Estimates from a network trained on simulations for real and hypothetical materials (not simulated directly).

## Si(100) contacted by Ti₂Cu₃
ML-r2SCAN with HSE06 band edges results
remark: this method failed a lab check
electron barrier height: 0.34 eV

## InAlAs₂(001) contacted by Sc₃RuC₄
ML-r2SCAN with HSE06 band edges results
remark: this method failed a lab check
electron barrier height: 0.29 eV

## O-terminated diamond(111) contacted by Yb
ML-r2SCAN with HSE06 band edges results
remark: this method failed a lab check
electron barrier height: 4.32 eV

## In₂AsP(001) contacted by Pt₂Si
ML-r2SCAN with HSE06 band edges results
remark: this method failed a lab check
electron barrier height: 0.04 eV

## AlGaN₂(0001) contacted by CaBi₂
ML-r2SCAN with HSE06 band edges results
remark: this method failed a lab check
electron barrier height: 1.53 eV

## CaGe on GaN(10-10)
ML-r2SCAN with HSE06 band edges results
remark: this method failed a lab check
electron barrier height: 0.86 eV

## Ge(111) contacted by Rh₂P
ML-r2SCAN with HSE06 band edges results
remark: this method failed a lab check
electron barrier height: 0.57 eV

## 6H-SiC(0001) contacted by BaGe₆
ML-r2SCAN with HSE06 band edges results
remark: this method failed a lab check
electron barrier height: 0.65 eV

## Hf2Pd on diamond(111)
ML-r2SCAN with HSE06 band edges results
remark: this method failed a lab check
electron barrier height: 4.07 eV

## NbIr on H-terminated diamond(110)
ML-r2SCAN with HSE06 band edges results
remark: this method failed a lab check
electron barrier height: 4.71 eV

## PtSn2 on ZnTe(110)
ML-r2SCAN with HSE06 band edges results
remark: this method failed a lab check
electron barrier height: 1.25 eV

## GaP(100) contacted by V₂Ga₅
ML-r2SCAN with HSE06 band edges results
remark: this method failed a lab check
electron barrier height: 1.18 eV

## GaN(0001̄) contacted by VRh₃
ML-r2SCAN with HSE06 band edges results
remark: this method failed a lab check
electron barrier height: 1.05 eV

## GaN(0001̄) contacted by HfOs
ML-r2SCAN with HSE06 band edges results
remark: this method failed a lab check
electron barrier height: 1.13 eV

## AlN(0001̄) contacted by IrGa
ML-r2SCAN with HSE06 band edges results
remark: this method failed a lab check
electron barrier height: 2.89 eV

## YCo5 on AlGaN2(000-1)
ML-r2SCAN with HSE06 band edges results
remark: this method failed a lab check
electron barrier height: 2.00 eV